Q: What does ML-r²SCAN give for tetragonal Cu2ZrP2 (I4/mmm)?
A: The plasma frequency ωp is 3.8 eV.